Machine-learning estimates for materials that may not exist (not simulated directly).

ML-r²SCAN+rVV10 run on Si5HBrClN3S (space group P2_1/c, #14) finished: average electron effective mass = 1.42 m0
ML-r²SCAN+rVV10 run on Sr2H12N6O6Se2Zn (space group Fdd2) finished: average electron effective mass = 0.65 m0
ML-DFT (r2SCAN) run on PdGa2Te4 (space group I4/m, #87) finished: average electron effective mass = 0.44 m0
ML-r²SCAN+rVV10 run on C3O7B4Cl (space group C2/c, #15) finished: average electron effective mass = 6.1 m0
ML-DFT (r2SCAN) run on LaNbO4 (lanthanum niobate) (space group P2_1/c, #14) finished: average electron effective mass = 1.83 m0
ML-r²SCAN+U run on ZnMnF5 (space group C2/c, #15) finished: average electron effective mass = 3.1 m0
ML-r²SCAN+rVV10 run on Pb2AgInTe5 (space group P4_32_12, #96) finished: average electron effective mass = 0.40 m0
ML-DFT (r2SCAN) run on PrCaF5 (space group C2/c, #15) finished: average electron effective mass = 3.7 m0
ML-r²SCAN+rVV10 run on Mn2TeS (space group Pmn2_1, #31) finished: average electron effective mass = 2.03 m0
ML-r²SCAN+U run on Y3Hf2Mn8Zn3O24 (space group P-1, #2) finished: average electron effective mass = 2.05 m0
ML-DFT (r2SCAN) run on SrPt(PO4)2 (space group C2/m, #12) finished: average electron effective mass = 1.92 m0
ML-DFT (r2SCAN) run on Ca2ZnP2 (space group Cmc2_1, #36) finished: average electron effective mass = 0.41 m0
ML-r²SCAN+U run on In2Cu2O5 (space group Imma, #74) finished: average electron effective mass = 0.42 m0
ML-r²SCAN+rVV10 run on CH8CuN2O5P2 (space group C2/c, #15) finished: average electron effective mass = 28 m0
ML-r²SCAN+rVV10 run on Ba2Ga2O4S (space group P-3m1) finished: average electron effective mass = 0.33 m0
ML-r²SCAN, without spin-orbit coupling, over all directions run on YAs15O24 (space group Pm, #6) finished: average electron effective mass = 1.97 m0
ML-DFT (r2SCAN) run on Sr4PdTaO8 (space group P-1, #2) finished: average electron effective mass = 1.30 m0
ML-HSE06 with spin-orbit coupling where it matters, over all directions run on CaAgAs (space group P63/mmc) finished: average electron effective mass = 0.097 m0
ML-DFT (r2SCAN) run on TlBa2VO6 (space group Cc, #9) finished: average electron effective mass = 1.16 m0
ML-DFT (r2SCAN) run on Si4C4O (space group P-3m1, #164) finished: average electron effective mass = 0.44 m0
ML-r²SCAN+rVV10 run on Ra4H7N5O (space group P-1, #2) finished: average electron effective mass = 0.45 m0
ML-r²SCAN+rVV10 run on CsTlHgCl6 (space group P312) finished: average electron effective mass = 1.04 m0
ML-DFT (r2SCAN) run on FeGe4Se5 (space group I4, #79) finished: average electron effective mass = 0.62 m0
ML-r²SCAN+U run on SbNiO3 (space group P21/m) finished: average electron effective mass = 1.45 m0
ML-r²SCAN+rVV10 run on C14H11ClP3Br (space group P-1, #2) finished: average electron effective mass = 4.7 m0
ML-r²SCAN+rVV10 run on K5AuO2I2 (space group Pbam, #55) finished: average electron effective mass = 0.78 m0
ML-DFT (r2SCAN) run on Y2In4C3S3 (space group C2/c, #15) finished: average electron effective mass = 0.43 m0
ML-r²SCAN+rVV10 run on MgAlCuSiTe6 (space group P2_1/c, #14) finished: average electron effective mass = 0.74 m0
ML-r²SCAN+U run on Rb2CuOsO6 (space group I4/mmm) finished: average electron effective mass = 1.89 m0
ML-r²SCAN+rVV10 run on Ta2NO3F9 (space group P-1, #2) finished: average electron effective mass = 27.1 m0
ML-r²SCAN+rVV10 run on Ag3ScSb2S6 (space group C2/m, #12) finished: average electron effective mass = 0.40 m0
ML-r²SCAN, without spin-orbit coupling, over all directions run on Sn12Zr11MoO48 (space group P2/m, #10) finished: average electron effective mass = 2.64 m0